# Values estimated by a neural network for real and hypothetical materials (not calculations)

When monoclinic SnTe5Y5 (No. 12) is calculated with ML-HSE06, the estimated band gap is 0.0 eV.

When bilayer RhNiSe4 is calculated with ML-r2SCAN+rVV10 (remark: this method failed a lab check), the separation work is 0.67 J/m^2.